Surrogate-model predictions for real and hypothetical materials:

Calculations on W2B on CdS(10-10) with ML-r²SCAN yield a γ_int of 1.83 J m-2.

With ML-r²SCAN, we obtain for the ScNiGa2/GaN (000-1) interface a γ_int of 0.44 J m-2.

Calculations on PtGe2 on AlN(000-1) with ML-r²SCAN yield a γ_int of 1.77 J m-2.

With ML-r²SCAN, we obtain for the IrO2/AlGaAs2 (110) interface a γ_int of -4.45 J m-2.

With ML-r²SCAN, we obtain for the YZn/3C-SiC (001) interface a γ_int of 1.42 J m-2.

Calculations on Ho on β-Ga2O3(100) with ML-r²SCAN yield a γ_int of -6.92 J m-2.

With ML-r²SCAN, we obtain for the CoAl/Ga2AsSb (001) interface a γ_int of 1.34 J m-2.

Calculations on the Pt5Ga3/InAlP2 (110) interface with ML-r²SCAN yield a γ_int of 0.35 J m-2.

With ML-r²SCAN, we obtain for the VPt2/AlAs (001) interface a γ_int of 0.53 J m-2.

With ML-r²SCAN, we obtain for CaSi on β-Ga2O3(-201) a γ_int of -3.98 J m-2.

Calculations on PdSi on AlAs(110) with ML-r²SCAN yield a γ_int of 0.86 J m-2.

With ML-r²SCAN, we obtain for the ScCo/Ge (110) interface a γ_int of -0.20 J m-2.

Calculations on the YZn12/c-BN (110) interface with ML-r²SCAN yield a γ_int of 3.45 J m-2.

Calculations on the NbS/6H-SiC (0001) interface with ML-r²SCAN yield a γ_int of 1.61 J m-2.

With ML-r²SCAN, we obtain for the NiAs/6H-SiC (0001) interface a γ_int of 1.51 J m-2.

With ML-r²SCAN, we obtain for HfN on α-Ga2O3(11-20) a γ_int of -2.94 J m-2.

With ML-r²SCAN, we obtain for the Nb3Te/ZnO (0001) interface a γ_int of -1.62 J m-2.

With ML-r²SCAN, we obtain for NiSb on ZnS(001) a γ_int of 1.05 J m-2.

Calculations on the RhGe/4H-SiC (0001) interface with ML-r²SCAN yield a γ_int of 1.40 J m-2.

With ML-r²SCAN, we obtain for Pd2Ge on CdSe(0001) a γ_int of 0.92 J m-2.

With ML-r²SCAN, we obtain for ZrB2 on 4H-SiC(000-1) a γ_int of 1.45 J m-2.

With ML-r²SCAN, we obtain for the GdSi/Ga2AsSb (110) interface a γ_int of -0.22 J m-2.

With ML-r²SCAN, we obtain for the RhPb/CdTe (001) interface a γ_int of 0.45 J m-2.

With ML-r²SCAN, we obtain for the Nb3Pb/β-Ga2O3 (001) interface a γ_int of -0.25 J m-2.